Machine-learning estimates, not calculations

ML-predicted HSE06 run on diamond cubic Si (space group Fd-3m), vacancy of Si next to interstitial Co finished: complex binding energy, v_Si(-2) + Co_i(+1) → v_Si–Co_i(-1) = 2.04 eV
estimated HSE06 run on HfZrO4 (space group Pc), Sc on Hf's site next to Si on Zr's site, an ordered alloy finished: binding energy (positive if they attract) (Sc_Hf(-1) + Si_Zr(-1) → Sc_Hf–Si_Zr(-2)) = 0.06 eV
surrogate HSE06 run on monoclinic HfO2, Si occupying one Hf site as a nearest neighbour of a single Li interstitial finished: binding energy associated with Si_Hf(0) + Li_i(+1) → Si_Hf–Li_i(+1) = 0.9 eV
estimated HSE06 run on hexagonal La2O3, Br occupying one O site and an interstitial C atom on neighbouring sites finished: binding energy of the pair in charge state -1 = 0.65 eV